Surrogate-model predictions

Calculations on interstitial C next to interstitial Cl in diamond cubic Si [Fd-3m] with surrogate HSE yield a complex binding energy for neutral defects (positive = bound) of 2.21 eV.
Calculations on a Cu(i)-P(O) pair in bixbyite In2O3 with estimated HSE yield a complex binding energy for P(O)^{1+} + Cu(i)^{1+} → (P(O)-Cu(i))^{2+} (positive = bound) of 0.37 eV.
Calculations on a Ca(Ga)-C(Ga) pair in hexagonal GaN with estimated HSE yield a complex binding energy for C(Ga)^{1+} + Ca(Ga)^{0} → (C(Ga)-Ca(Ga))^{1+} (positive = bound) of 1.52 eV.
With estimated HSE, we obtain for a H(i)-Cr(i) pair in hexagonal La2O3 a complex binding energy for Cr(i)^{3+} + H(i)^{1+} → (Cr(i)-H(i))^{4+} (positive = bound) of -0.22 eV.
Calculations on a Mg(Al)-Mg(Al) pair in alpha-Al2O3 with ML-predicted HSE yield a complex binding energy for Mg(Al)^{1-} + Mg(Al)^{0} → (Mg(Al)-Mg(Al))^{1-} (positive = bound) of 0.25 eV.
With ML-estimated HSE, we obtain for a Mn(i)-Ca(Hf) pair in monoclinic HfO2 a complex binding energy for neutral defects (positive = bound) of 5.23 eV.
Calculations on a pair made of vanadium at an interstitial site and copper at an interstitial site in alpha-quartz SiO2 with ML-predicted HSE yield a complex binding energy for Fermi energy at the conduction band edge (positive = bound) of 0.15 eV.
Calculations on Fe on Ga's site next to Se on P's site in zinc-blende GaP [F-43m] with ML-HSE yield a complex binding energy for Fe(Ga)^{1-} + Se(P)^{1+} → (Fe(Ga)-Se(P))^{0} (positive = bound) of 0.71 eV.
With ML-estimated HSE, we obtain for a N(i)-Li(i) pair in diamond-cubic Ge a complex binding energy for Li(i)^{1+} + N(i)^{1-} → (Li(i)-N(i))^{0} (positive = bound) of 1.05 eV.
Calculations on a Na(Zn)-C(O) pair in B4 ZnO with estimated HSE yield a complex binding energy for Fermi energy at mid-gap (positive = bound) of 0.6 eV.
Calculations on a Be(i)-S(C) pair in 3C-SiC with ML-predicted HSE yield a complex binding energy for Fermi energy at the conduction band edge (positive = bound) of 0.24 eV.
Calculations on a N(O)-C(Zr) pair in monoclinic ZrO2 [P21/c] with surrogate HSE yield a complex binding energy for C(Zr)^{2-} + N(O)^{1-} → (C(Zr)-N(O))^{3-} (positive = bound) of 0.36 eV.
Calculations on a Si(Ga)-B(Ga) pair in β-Ga2O3 with ML-estimated HSE yield a complex binding energy for neutral defects (positive = bound) of 0.07 eV.
Calculations on a Li(i)-Hf(Si) pair in beta-Si3N4 with ML-predicted HSE yield a complex binding energy for Hf(Si)^{2-} + Li(i)^{1-} → (Hf(Si)-Li(i))^{3-} (positive = bound) of 0.29 eV.
Calculations on a Li(i)-O(Se) pair in 2H-WSe2 with ML-HSE yield a complex binding energy for neutral defects (positive = bound) of 0.01 eV.
Calculations on a N(i)-Fe(Al) pair in wurtzite AlN with ML-estimated HSE yield a complex binding energy for Fe(Al)^{0} + N(i)^{1+} → (Fe(Al)-N(i))^{1+} (positive = bound) of 0.63 eV.